Surrogate-model predictions

P63/mmc TiSe(10-10)/P21/c Pt5Se4(001) interface; ML-r2SCAN+rVV10; work of interfacial separation 0.85 J/m2
Fm-3m Cu(110)/R-3m RbYS2(0001) interface; ML-r2SCAN+rVV10 (remark: this method failed a lab check: work of separation); work of interfacial separation 0.32 J/m2